* InLiSe$_{2}$ [Pna2$_{1}$, No. 33], Sn$_\text{In}$: ML-r2SCAN+rVV10 with HSE06 band edges (remark: further charges may be stable) transition level below conduction band (0/-1) 0.48 eV
* IrAsO$_{4}$ [P2$_{1}$/c, No. 14], As$_\text{i}$: ML-HSE (remark: further charges may be stable) transition level below conduction band (0/-1) 0.58 eV
* Al$_{4}$LiBO$_{8}$ [F$\bar{4}$3m, No. 216], N$_\text{O}$: ML-HSE (remark: further charges may be stable) transition level below conduction band (0/-1) 5.06 eV
* TbCrMo5S8 [P1], S on Mo's site: ML-r2SCAN+rVV10 with HSE06 band edges (remark: further charges may be stable; 4f levels left out) transition level below conduction band (0/-1) 0.50 eV